Compound & Space group & Theory & Remark & Result \\
\hline
amorphous 92SiO$_2$-8BaO (mol%) & - & ML-r2SCAN+rVV10 & a learned potential made the glass & Young's modulus 62 GPa \\
Cd$_3$Gd$_2$P$_6$H$_{12}$O$_{15}$ & R3, #146 & ML-DFT-HSE06 & - & predicted band gap 5.9 eV \\